# Predictions of a model fitted to DFT for possibly hypothetical materials

When tetragonal Y$_{4}$Cu$_{3}$O$_{4}$S$_{4}$ [No. 121] is calculated with ML-r2SCAN meta-GGA, the modulus of rigidity is 42.6 GPa.
When Hf4C3Bi2 [R-3m] is calculated with ML-r2SCAN meta-GGA, the modulus of rigidity is 39.7 GPa.
When cubic Sr$_{3}$In$_{2}$Al$_{2}$ [No. 225] is calculated with ML-DFT (PBEsol), the modulus of rigidity is 21.5 GPa.
We ran ML-r2SCAN meta-GGA on tetragonal SrRh$_{4}$Al [No. 139] and found that its modulus of rigidity is 56 GPa.
When Zr16Sc24Sb5Te15 [Pmc21] is calculated with ML-r2SCAN+D4, the modulus of rigidity is 50 GPa.
When Hf4Zr3TiIrRh7 [P4mm] is calculated with ML-r2SCAN meta-GGA, the modulus of rigidity is 34.8 GPa.
We ran ML-r2SCAN meta-GGA on trigonal CrTi$_{5}$N$_{6}$ [No. 147] and found that its modulus of rigidity is 195 GPa.
When triclinic BaBi$_{2}$S$_{4}$ [No. 1] is calculated with ML-r2SCAN+rVV10, the modulus of rigidity is 14.6 GPa.